Machine-learning estimates, not calculations

Ce(001)/Ta-terminated Ta2N(0001) / surrogate r2SCAN+rVV10 (remark: this method has passed no lab check, and failed one on pairs that react) / interfacial cleavage energy: 3.5 J/m²
orthorhombic BaI2(101)/orthorhombic Sr3GeO(100) / surrogate r2SCAN+rVV10 / work of separation (WoS): 0.8 J/m²
trigonal Sc2C(10-10)/fcc Pt(110) / surrogate r2SCAN+rVV10 / work of separation (WoS): 5 J/m²
hexagonal LaZn5(0001)/trigonal ZrTe2(0001) / surrogate r2SCAN+rVV10 / work of separation (WoS): 0.9 J/m²
orthorhombic Ni3B(010)/cubic ZrC(100) / surrogate r2SCAN+rVV10 / work of separation (WoS): 3.6 J/m²
P42/mnm NiF2(110) on F-43m YNiSb(110) / surrogate r2SCAN+rVV10 / work of separation (WoS): 1.6 J/m²
tetragonal Mo5Ge3(110)/hexagonal Ho(0001) / surrogate r2SCAN+rVV10 / work of separation (WoS): 3.5 J/m²
Ccce AuSn4(110) on Cmcm NiB(010) / surrogate r2SCAN+rVV10 / work of separation (WoS): 1.9 J/m²
Fm-3m Co(111) on Pm-3m TbMg(100) / surrogate r2SCAN+rVV10 / work of separation (WoS): 3.3 J/m²
cubic LaPd3(100)/hexagonal Ru(0001) / surrogate r2SCAN+rVV10 / work of separation (WoS): 3.7 J/m²
R-3m As(0001) on P42/mnm TaO2(100) / surrogate r2SCAN+rVV10 / work of separation (WoS): 0.3 J/m²
Ni(111)/CoSi(110) / surrogate r2SCAN+rVV10 (remark: this method has passed no lab check, and failed one on pairs that react) / interfacial cleavage energy: 3.9 J/m²
tetragonal CuAl2(211)/trigonal SrSb2O6(10-11) / surrogate r2SCAN+rVV10 (remark: this method failed a lab check: work of separation) / work of separation (WoS): 2.1 J/m²
cubic Ge(110)/cubic Cu3TaS4(110) / surrogate r2SCAN+rVV10 / work of separation (WoS): 1 J/m²
Os(0001)/B-terminated W2B(001) / surrogate r2SCAN+rVV10 (remark: this method has passed no lab check, and failed one on pairs that react) / interfacial cleavage energy: 4.9 J/m²
hexagonal SrAgP(10-10)/tetragonal InGaAs2(100) [zincblende (110)] / surrogate r2SCAN+rVV10 / work of separation (WoS): 0.7 J/m²
Fm-3m Cu(110) on P63/mmc MnSb(10-11) / surrogate r2SCAN+rVV10 / work of separation (WoS): 2.4 J/m²
CuAu(101)/β-silicon nitride-structured Si3N4(10−10) / surrogate r2SCAN+rVV10 (remark: this method failed its lab check) / interfacial cleavage energy: 1.5 J/m²
cubic LaNi2(110)/tetragonal TiAlN2(001) [rock salt (100)] / surrogate r2SCAN+rVV10 / work of separation (WoS): 2.4 J/m²
cubic TmAu(110)/pyrite-type CuS2(110) / surrogate r2SCAN+rVV10 / work of separation (WoS): 2.9 J/m²
hexagonal GaS(0001)/tetragonal Ba2ZnN2(101) / surrogate r2SCAN+rVV10 / work of separation (WoS): 0.4 J/m²
hexagonal V2AlC(0001)/orthorhombic W2C(010) / surrogate r2SCAN+rVV10 / work of separation (WoS): 5.5 J/m²
CsCl-type YbIn(100)/cubic TiRu(111) / surrogate r2SCAN+rVV10 / work of separation (WoS): 3.7 J/m²
Pa-3 PdAs2(110) on R-3m RbNdS2(10-14) / surrogate r2SCAN+rVV10 (remark: this method failed a lab check: work of separation) / work of separation (WoS): 0.5 J/m²
cubic Ar(111)/c-BN(110) / surrogate r2SCAN+rVV10 / work of separation (WoS): 0.2 J/m²
cubic LaZn(110)/olivine-type Ca2GeO4(010) / surrogate r2SCAN+rVV10 (remark: this method failed a lab check: work of separation) / work of separation (WoS): 1.3 J/m²
tetragonal CoSn2(100)/TiSi2(010) (Fddd) / surrogate r2SCAN+rVV10 / work of separation (WoS): 2.2 J/m²
I4/mmm MoSi2(110) on Pm-3m LaMg(110) / surrogate r2SCAN+rVV10 / work of separation (WoS): 2.6 J/m²
Li(110)/LaScO3(010) / surrogate r2SCAN+rVV10 (remark: this method failed a lab check: a work of adhesion's change between two substrates) / interfacial cleavage energy: 1.9 J/m²
cubic SrMg(111)/TaN(10-10) (P-6m2) / surrogate r2SCAN+rVV10 / work of separation (WoS): 1.8 J/m²
tetragonal Zr3Si(110)/orthorhombic CoGe2(201) / surrogate r2SCAN+rVV10 / work of separation (WoS): 4 J/m²
Y(0001)/B-terminated W2B(001) / surrogate r2SCAN+rVV10 (remark: this method has passed no lab check, and failed one on pairs that react) / interfacial cleavage energy: 3.5 J/m²